Output of a DFT surrogate (not first-principles results).

La8Ga2Bi [C2/m] by ML-r²SCAN → K0 36.5 GPa
cubic NbN(100)/SrBi₂Ta₂O₉(100) Schottky contact by ML-r2SCAN+rVV10 with HSE06 band edges (remark: this method failed a lab check) → Schottky barrier to the conduction band 0.69 eV
Na6NpCr6NiS16 [I212121] by ML-GGA-PBEsol → modulus of rigidity 26.1 GPa
CsAg₂As₃O₆ [Fdd2] by ML-r²SCAN (remark: without LO-TO splitting) → highest-frequency Γ mode without LO–TO splitting 816 cm^-1
La₈Ir₂₄ZnGa₁₅ [Cmm2], (110) face by ML-r²SCAN → work function Φ 3.74 eV
SmAg₂Bi₂ [Cmcm], neutral vacancy on the samarium sublattice, Sm-rich by ML-r²SCAN → defect formation enthalpy ΔHf 3.48 eV
H₂₅C₃₀N₄ClO₅ [P1̄] by ML-r2SCAN+rVV10 → formation energy from the elements -0.11 eV per atom
a-Hf–Lu–O–N (30 at.% Hf, 10 at.% Lu, 30 at.% O and 30 at.% N) by ML-r2SCAN with HSE06's shift (remark: a learned potential made the glass; this method failed a lab check) → estimated Tauc band gap 3.23 eV
corundum-type Mg₄Nb₂O₉ by ML-HSE → formation energy from the elements -2.84 eV per atom
HgBe₂Te₃ [I4̄m2], hydrogen at an interstitial site by an ML model of the study of a defect (r2SCAN+rVV10, against HSE06's band edges) (remark: further charges may be stable) → formation energy of the defect with the Fermi level at mid-gap, under growth conditions that favour it 1.66 eV
Pt₃In contact on AlGaAs₂(001) by ML-r2SCAN with HSE06 band edges (remark: this method failed a lab check) → Schottky barrier to the conduction band 0.97 eV
RbGa₈Ag₇O₁₆ [P3m1] by ML-r²SCAN → static dielectric constant κ 11.9